{"formula": "Rb3Li2Sn9 intermetallic", "sg": "No. 71", "xc": "ML-r2SCAN", "elastic constant (C12) [GPa]": 14}
{"formula": "SMgCu2Zn", "sg": "No. 160", "xc": "ML-r2SCAN", "reflectance (450 nm) [%]": 38}
{"formula": "Rb8OF3Cl3", "sg": "No. 9", "xc": "ML-r2SCAN+rVV10 shifted to the HSE06 gap", "birefringence at long wavelengths": 0.009}
{"formula": "neodymium palladium germanide (Nd2Pd6Ge3)", "sg": "No. 189", "xc": "ML-r2SCAN", "bulk over shear modulus": 3.3}
{"formula": "ZnAl2GeAs4", "sg": "No. 121", "xc": "ML-DD-r2SCANH with spin-orbit coupling", "excess of the least direct gap over the band gap by DD-r2SCANH [eV]": 0.14}
{"formula": "cesium potassium platinum phosphide (CsKPtP2)", "sg": "No. 63", "xc": "ML-r2SCAN+rVV10", "estimated least direct gap with spin-orbit coupling [eV]": 0.8}
{"formula": "radium calcium osmium oxide (RaCaOsO6)", "sg": "No. 149", "xc": "ML-r2SCANh, of the electrons alone, at long wavelengths", "birefringence": 0.04}
{"formula": "HfPd12Pb3", "sg": "P4/mmm", "xc": "ML-r2SCAN", "absorption of a small sphere in water (400 to 700 nm) [μm²/μm³]": 12}
{"formula": "V2In3Cu4Pd2Au2", "sg": "No. 12", "xc": "ML-r2SCAN", "lowest plasma frequency [eV]": 2.1}
{"formula": "YTiFeCo", "sg": "F-43m", "xc": "ML-r2SCAN", "interband ε2 (3 eV)": 17}
{"formula": "NiHgZn2", "sg": "P4/mmm", "xc": "ML-r2SCAN", "Young's modulus [GPa]": 67}
{"formula": "Cu2Be2GeO5", "sg": "No. 1", "xc": "ML-r2SCAN, of the electrons alone, at long wavelengths", "refractive index": 2.1}
{"formula": "MnAc7", "sg": "Fm-3m", "xc": "ML-r2SCAN", "spin polarisation of current [%]": 1}
{"formula": "zinc cobalt silicide (ZnCoSi)", "sg": "No. 129", "xc": "ML-r2SCAN", "interband ε2 (3 eV)": 13}
{"formula": "Y2O(AsO4)", "sg": "No. 2", "xc": "ML-r2SCAN shifted to the HSE06 gap", "direct absorption at 589 nm [per μm]": 0}
{"formula": "tin copper oxide (SnCu2O4)", "sg": "No. 88", "xc": "ML-r2SCAN+U", "magnetisation [T]": 0.00}
{"formula": "Zr4SiC2Sb", "sg": "No. 187", "xc": "ML-r2SCAN", "states at Fermi level with spin-orbit coupling [per eV per atom]": 0.46}
{"formula": "SrYRh4Sn2 intermetallic", "sg": "No. 187", "xc": "ML-r2SCAN", "interband ε2 (3 eV)": 9}
{"formula": "Ba2Sr2Mg3CdF16", "sg": "No. 82", "xc": "ML-r2SCAN shifted to the HSE06 gap", "estimated onset above band gap [eV]": 0.19}
{"formula": "SrDyPt2Ga2 intermetallic", "sg": "No. 164", "xc": "ML-r2SCAN", "states at Fermi level [per eV per atom]": 0.54}
{"formula": "cadmium chromium plutonium oxide (CdCrPuO6)", "sg": "No. 163", "xc": "ML-r2SCAN+U shifted to the HSE06 gap", "onset of direct absorption at 1 per μm [eV]": 2.4}
{"formula": "Ce5YMn3SN6", "sg": "No. 20", "xc": "ML-r2SCAN", "magnetisation [T]": 0.01}
{"formula": "PdGeSe3", "sg": "C2/m", "xc": "ML-r2SCAN+rVV10 and r2SCAN", "hole polaron mass [m_e]": 0.9}
{"formula": "tantalum beryllium vanadium carbide (TaBe13VC13)", "sg": "No. 166", "xc": "ML-r2SCAN", "interband ε2 (3 eV)": 6.9}